Neural-network predictions for possibly hypothetical materials (not calculations)

Formula  Theory  Remark  Ideal work of separation [J/m^2]
Fm-3m TbTe(100) on Cmce P(010)  ML-r²SCAN+rVV10  this method failed a lab check  0.78